Machine-learning estimates, not calculations

When Cl on C's site next to Pt on C's site in 3C-SiC (F-43m) is calculated with surrogate HSE (remark: shallow levels aren't counted), the trap level E_t − E_v (2+/1+) is 1.1 eV.
When a pair made of Ag substituting for Si and S substituting for O in alpha-quartz silicon(IV) oxide is calculated with ML-HSE (remark: shallow levels aren't counted), the trap level E_t − E_v (1+/1-) is 2.41 eV.
We ran estimated HSE on a pair made of B substituting for Al and N substituting for O in α-aluminum(III) oxide (remark: shallow levels aren't counted) and found that its trap level E_t − E_v (1-/3-) is 7.8 eV.
When Cd on Hf's site next to interstitial K in monoclinic HfO2 (P21/c) is calculated with ML-HSE (remark: shallow levels aren't counted), the trap level E_t − E_v (1+/1-) is 0.87 eV.
We ran estimated HSE on a pair made of Mn substituting for Hf and Mn substituting for Zr in hafnium zirconate (Pc, #7) (ordered mixed crystal) (remark: shallow levels aren't counted) and found that its trap level E_t − E_v (2-/3-) is 2.99 eV.
When a pair made of Co in an interstitial position and vanadium in an interstitial position in diamond cubic elemental silicon is calculated with ML-HSE (remark: shallow levels aren't counted), the trap level E_t − E_v (2+/1+) is 0.45 eV.
We ran ML-HSE on a pair made of In substituting for Zr and La substituting for Zr in monoclinic zirconium(IV) oxide (P2_1/c, #14) (remark: shallow levels aren't counted) and found that its trap level E_t − E_v (1+/0) is 0.41 eV.